Machine-learning estimates, not calculations

monoclinic HfO2, complex of As at an O site and La in place of one Hf atom by surrogate HSE06 => binding energy for all-neutral constituents 2.5 eV
SiC in F-43m, vanadium migration by the vacancy mechanism, 3C, on Si's site, paired with a vacancy of Si, charge 0 by surrogate HSE => migration barrier 5.36 eV
wurtzite ZnO in P63mc, complex of Ca at a Zn site and S on the O site by ML-HSE06 => binding energy (positive if they attract) (Ca_Zn(0) + S_O(+2) → Ca_Zn–S_O(+2)) 0.08 eV
bulk hexagonal BN, complex of Ni at a B site and interstitial Cl by ML-HSE06 (remark: shallow levels aren't counted) => ε(-1/-2) above the valence band maximum 4.52 eV
orthorhombic Si2N2O, complex of a K atom at an interstitial site and a Li_i interstitial by ML-estimated HSE06 (remark: shallow levels aren't counted) => location of ε(+2/0) above the valence band edge 3.96 eV
C in Fd-3m, Be on the C site paired with Be on the C site by ML-estimated HSE06 => pair binding energy at total charge -2 1.24 eV
zinc-blende ZnSe in F-43m, first-neighbour pair formed by Ca on the Zn sublattice and Zr at a site normally held by Zn by surrogate HSE06 (remark: shallow levels aren't counted) => thermodynamic +2/+1 level above the valence band 1.87 eV
beta-Si3N4, nearest-neighbour configuration of B at a site normally held by Si and the C-on-N substitution by estimated HSE06 (remark: shallow levels aren't counted) => +2/+1 charge-state transition energy above the VBM 0.11 eV
GaAs (gallium(III) arsenide), vanadium interstitial defect neighboring a N interstitial defect by surrogate DFT-HSE06 => binding energy (positive if they attract) (N_i(0) + vanadium_i(+1) → N_i–vanadium_i(+1)) 1.38 eV
tetragonal SrTiO3, complex of B substituting for Sr and Lu at a Ti site by ML-predicted HSE06 (remark: shallow levels aren't counted) => +1/0 thermodynamic level (from VBM) 0.45 eV
TiO2 in P42/mnm, Se_O with a neighbouring V_O in the +2 charge state, rutile by surrogate r2SCAN => kinetic barrier to long-range diffusion 1.84 eV
2H-WSe2, nearest-neighbor pair of Re substituting for W and N at a Se site by estimated HSE06 => stabilization energy of the pair in N_Se(-1) + Re_W(+1) → N_Se–Re_W(0) 0.42 eV
ceria (CeO2) in Fm-3m, lanthanum on the cerium site beside germanium substituting for cerium by estimated HSE06 (remark: shallow levels aren't counted) => transition level above valence band (+2/+1) 0.44 eV
molybdenite (MoS2) in P63/mmc, Sc on Mo's site next to Sc on Mo's site by estimated HSE06 => binding energy with the Fermi level at the valence band's top 0.09 eV
cubic Y2O3 in Ia-3, nearest-neighbour pair of Li occupying one Y site and interstitial F by ML-HSE06 (remark: shallow levels aren't counted) => thermodynamic -2/-3 level above the valence band 2.21 eV
Ge in Fd-3m, interstitial Ga diffusion, diamond-cubic, charge 0 by ML-predicted r2SCAN => migration barrier 0.81 eV
zinc-blende InP, diffusing Ru interstitials [+1] by surrogate r2SCAN => kinetic barrier to long-range diffusion 0.89 eV
beta-Ga2O3 in C2/m, nearest-neighbour configuration of substitutional Nb on the Ga site and C on the O sublattice by surrogate HSE06 => binding energy (positive if they attract) (between neutral defects) 1.51 eV
α-Al2O3 in R-3c, one Mn atom in an interstitial position directly beside an extra O atom between lattice sites by surrogate HSE06 (remark: shallow levels aren't counted) => transition level above valence band (0/-1) 4.59 eV
monoclinic ZrO2 in P21/c, substitutional As on the O sublattice paired with a Zr vacancy by estimated HSE06 (remark: shallow levels aren't counted) => E(-1/-3) − E_VBM 3.32 eV
Hf0.5Zr0.5O2 in hafnia's polar orthorhombic form, with Hf and Zr in alternate (001) planes, nearest-neighbour pair of an extra Cr atom between lattice sites and a single Ge atom replacing Hf by ML-HSE06 => defect-pair binding energy for Ge_Hf(-1) + Cr_i(0) → Ge_Hf–Cr_i(-1) 1.18 eV
alpha-quartz SiO2 in P3221, P_O-Zn_Si pair by surrogate HSE06 => binding energy (positive if they attract) (P_O(0) + Zn_Si(-2) → P_O–Zn_Si(-2)) 0.85 eV
zinc-blende ZnS, vanadium interstitial migration, charge state +1 by surrogate r2SCAN meta-GGA => migration barrier 1.05 eV
zinc-blende GaSb, C occupying one Sb site and As substituting for Ga side by side by ML-HSE06 (remark: shallow levels aren't counted) => ε(0/-1) above the valence band maximum 0.5 eV
AlN, +1 state of interstitial Mn, wurtzite by ML-r2SCAN => long-range migration barrier 2.59 eV
In0.5Ga0.5As, with In and Ga in alternate (001) planes (the real alloy is mostly random), silver replacing an indium atom next to a La_In substitution by ML-predicted HSE06 => binding energy (attraction positive) for Ag_In(0) + La_In(0) → Ag_In–La_In(0) 0.07 eV
hexagonal GaN, single Co interstitial in the first coordination shell of the N interstitial by estimated HSE06 (remark: shallow levels aren't counted) => +1/0 level, VBM-referenced 2.16 eV
rock-salt MgO, Te_int carrying total charge +2 by surrogate HSE06 => migration enthalpy 1.28 eV
tungstenite (WS2) in P63/mmc, cadmium replacing a tungsten atom paired with oxygen substituting for sulfur by ML-predicted HSE06 => binding energy associated with Cd_W(0) + O_S(0) → Cd_W–O_S(0) 0.6 eV
crystalline InGaZnO4, with Ga and Zn ordered in rows, Sb on the Ga site paired with W at an In site by estimated HSE06 => binding energy with pair and constituents neutral -0.37 eV
GaP in F-43m, +2 state of Be interstitial, zinc-blende by surrogate r2SCAN => migration barrier 0.82 eV
hexagonal La2O3, nearest-neighbor pair of a copper interstitial and phosphorus at an oxygen site by ML-HSE06 (remark: shallow levels aren't counted) => +2/0 charge-state transition energy above the VBM 2.49 eV